Task: estimate the ML-r2SCAN+rVV10 result for TaCrSe5 (P2/m).
Answer: plasma frequency ω_p 2.04 eV

Task: estimate the ML-DFT (r2SCAN) result for BaZn3Al4 (P4/mmm).
Answer: plasma frequency ω_p 5.27 eV

Task: estimate the ML-DFT (r2SCAN) result for Ag2PdLa (Cmcm).
Answer: plasma frequency ω_p 3.78 eV

Task: estimate the ML-DFT (r2SCAN) result for Ru12Pt5Ag (C2/m).
Answer: plasma frequency ω_p 4.59 eV

Q: What does ML-DFT (r2SCAN) give for V3Ir3Pt2 (Immm)?
A: The plasma frequency ω_p is 4.09 eV.

Q: What does ML-DFT (r2SCAN) give for Rh6Zn5Ca19 (P-1)?
A: The plasma frequency ω_p is 2.03 eV.

Q: What does ML-DFT (r2SCAN) give for LaCuGe2 (R-3m)?
A: The plasma frequency ω_p is 3.05 eV.

Q: What does ML-r2SCAN+rVV10 give for In3Ge6Bi2Sb5 (R-3m)?
A: The plasma frequency ω_p is 2.24 eV.

Task: estimate the ML-DFT (r2SCAN) result for Ca4CuAg3 (Pmm2).
Answer: plasma frequency ω_p 4.71 eV

Task: estimate the ML-DFT (r2SCAN) result for Ga3Co4Y (R-3m).
Answer: plasma frequency ω_p 2.86 eV

Task: estimate the ML-DFT (r2SCAN) result for Rh4Ga4Mn17Se24 (P4/mmm).
Answer: plasma frequency ω_p 1.20 eV

Task: estimate the ML-DFT (r2SCAN) result for MoNi2Y8 (C2/m).
Answer: plasma frequency ω_p 1.80 eV

Task: estimate the ML-DFT (r2SCAN) result for Rh2Ru7NbLa5 (P-1).
Answer: plasma frequency ω_p 2.71 eV

Task: estimate the ML-DFT (r2SCAN) result for Ga16Cu3Tb4 (P4/mmm).
Answer: plasma frequency ω_p 3.84 eV

Task: estimate the ML-DFT (r2SCAN) result for Ba2Mg3GaFe9C (P-4m2).
Answer: plasma frequency ω_p 2.10 eV

Task: estimate the ML-DFT (r2SCAN) result for InHfMo (P63/mmc).
Answer: plasma frequency ω_p 3.83 eV

Task: estimate the ML-DFT (r2SCAN) result for Zn5Ca2Si3 (P4mm).
Answer: plasma frequency ω_p 4.15 eV

Task: estimate the ML-DFT (r2SCAN) result for GaIr6Ni (C2/m).
Answer: plasma frequency ω_p 3.61 eV

Q: What does ML-DFT (r2SCAN) give for LiMgPt2 (Fm-3m)?
A: The plasma frequency ω_p is 7.33 eV.

Q: What does ML-DFT (r2SCAN) give for SnAu3Al4 (R-3m)?
A: The plasma frequency ω_p is 6.72 eV.

Q: What does ML-DFT (r2SCAN) give for Ir10Mo3Co2Mn (P-4)?
A: The plasma frequency ω_p is 3.12 eV.

Q: What does ML-DFT (r2SCAN) give for PbHf (Cmcm)?
A: The plasma frequency ω_p is 3.43 eV.

Q: What does ML-DFT (r2SCAN) give for PbSr2BaO (Immm)?
A: The plasma energy ħω_p (r2SCAN) is 0.43 eV.

Q: What does ML-DFT (r2SCAN) give for AuPtSc (Pnma)?
A: The plasma energy ħω_p (r2SCAN) is 3.83 eV.